Estimated by a model fitted to DFT

## zinc-blende SiGe, nearest-neighbour configuration of the In_Ge substitutional defect and the V_Ge defect, an ordered alloy
estimated HSE06 results
complex binding energy for total charge -1: 0.64 eV

## wurtzite GaN, complex of Mg at a Ga site and an extra, interstitial Fe atom
surrogate HSE06 results
binding energy (positive if they attract) (Mg_Ga(-1) + Fe_i(+3) → Mg_Ga–Fe_i(+2)): 2 eV

## wurtzite AlN, first-neighbour pair formed by a single N interstitial and substitutional Zn on the Al site
ML-HSE06 results
pair binding energy at total charge +1: 1.41 eV

## silicon, C on Si's site next to interstitial Be
ML-predicted HSE06 results
binding energy of the complex formed via C_Si(0) + Be_i(0) → C_Si–Be_i(0): 0.54 eV

## rutile SnO2, substitutional Nb on the Sn site adjacent to Te substituting for O
surrogate HSE06 results
binding energy (positive if they attract) (Nb_Sn(+1) + Te_O(+6) → Nb_Sn–Te_O(+7)): -0.9 eV

## zinc-blende GaAs, Si_Ga-Te_As complex
ML-HSE06 results
complex binding energy with E_F at the conduction band's bottom: -0.25 eV

## wurtzite ZnO, nearest-neighbor pair of niobium on the zinc site and an aluminum atom occupying a zinc site
ML-HSE06 results
binding energy (positive if they attract) (Al_Zn(+1) + Nb_Zn(+2) → Al_Zn–Nb_Zn(+3)): -0.88 eV

## Hf0.5Zr0.5O2 in hafnia's polar orthorhombic form, with Hf and Zr in alternate (001) planes, Cu interstitial immediately neighbouring substitutional Be on the Zr site
estimated HSE06 results
binding energy for Be_Zr(-2) + Cu_i(-1) → Be_Zr–Cu_i(-3): 0.63 eV